formula, symmetry, functional, surface energy γ [J/m²]
YRhV(10-10), No. 189, ML-r²SCAN, 1.6